Task: estimate the ML-r2SCAN+rVV10 result for C6H9ClMg4O5 in P-1.
Answer: hole effective mass mp* 8.9 m0

Q: What does ML-r2SCAN+rVV10 give for amorphous Ta94Ge6 oxide (remark: a learned potential made the glass)?
A: The tensile modulus is 91 GPa.

Q: What does ML-RPBE give for the (11-20) surface of Ni2MgSi2 in P-3m1, No. 164?
A: The H adsorption energy (RPBE) is -0.23 eV.

Q: What does ML-HSE give for Ag vacancy in AgScSe2 in I-42d (remark: further charges may be stable)?
A: The (0/−) CTL above the VBM is 0.16 eV.

Task: estimate the ML-r²SCAN result for Sr4ON2 in C2/m, No. 12.
Answer: average lattice thermal conductivity κL at room temperature without isotope scattering (Boltzmann transport equation, r2SCAN) 2.49 W m-1 K-1

Task: estimate the ML-r²SCAN result for the (310) surface of Sn2Th2Ca in P4/mbm, No. 127.
Answer: surface energy per unit area 1.06 J m⁻²

Q: What does ML-r2SCAN+rVV10 give for C12H8Br2O in Ccc2?
A: The rigidity modulus is 4.90 GPa.

Task: estimate the ML-HSE result for an arsenic self-interstitial in Y4As2S3 in P2/m, No. 10 (remark: further charges may be stable).
Answer: (0/−) CTL above the VBM 0.64 eV

Q: What does ML-r²SCAN give for BaSn3O4 in Pmn2_1, No. 31?
A: The ε∞ (r2SCAN) is 5.23.

Task: estimate the ML-r2SCAN+rVV10 result for W8Cd14Cu22S9 in P-4m2, No. 115.
Answer: rigidity modulus 37.3 GPa

Task: estimate the ML-r²SCAN result for Li2AlInH8 in P1.
Answer: formation energy from the elements -0.15 eV atom⁻¹

Q: What does ML-r²SCAN give for the (100) surface of Ru2Cr2La3BaO12 in P1, No. 1?
A: The surface energy per unit area is 1.37 J m⁻².